* Na2GeSiSe4 [I-4]: ML-r2SCAN+rVV10 mean electron mass 0.76 m_e
* monoclinic Mn9H7FN2S2 [#4]: ML-r2SCAN+rVV10 mean electron mass 2.36 m_e
* tetragonal SrZn2V2O8 [#94]: ML-r2SCAN+U mean electron mass 7.0 m_e
* triclinic ordered La2GeSe5.5S0.5 [#1]: ML-r2SCAN+rVV10 mean electron mass 0.58 m_e